Machine-learning estimates, not calculations

[ML-estimated r²SCAN+rVV10] ZrN(100) [Fm-3m] on top of Ti4O5(001) [I4/m]: work of separation = 2.14 J/m²
[ML-estimated r²SCAN+rVV10] Au(110) [Fm-3m] on top of ZrSi2(001) [Cmcm]: work of separation = 2.63 J/m²
[ML-estimated r²SCAN+rVV10] P-6m2 WN(0001) on I4/mcm Ta5Si3(101): work of separation = 6.21 J/m²
[ML-estimated r²SCAN+rVV10] Nb5Ge3(110) [I4/mcm] on top of Mn2Au(001) [I4/mmm]: work of separation = 3.47 J/m²
[ML-estimated r²SCAN+rVV10] Pnnm CuSe2(001) on Pnna BiNbO4(110) (remark: this method failed a lab check: work of separation): work of separation = 0.65 J/m²
[ML-estimated r²SCAN+rVV10] MgAu(110) [Pm-3m] on top of YIr2(110) [Fd-3m]: work of separation = 2.85 J/m²
[ML-estimated r²SCAN+rVV10] LiTl(111) [Pm-3m] on top of CaCd2Sb2(10-11) [P-3m1] (remark: this method failed a lab check: work of separation): work of separation = 0.89 J/m²
[ML-estimated r²SCAN+rVV10] Nb3Te4(10-10) [P63/m] on top of NdGa2(0001) [P6/mmm]: work of separation = 1.8 J/m²